Predictions of a model fitted to DFT (not calculations).

MgPdAu [Cm], neutral Mg vacancy, Mg-rich / ML-r2SCAN / defect formation enthalpy ΔHf: 2.25 eV
Y2SeS2 [Immm] / ML-HSEsol / high-frequency relative permittivity: 5.40
ordered Cs1.5Rb0.5PbCd [P1] / ML-HSE06 / predicted energy band gap: 0.62 eV
amorphous Fe0.69Si0.26P0.05 / ML-r2SCAN (remark: a learned potential made the glass) / mass density: 6.70 g/cm3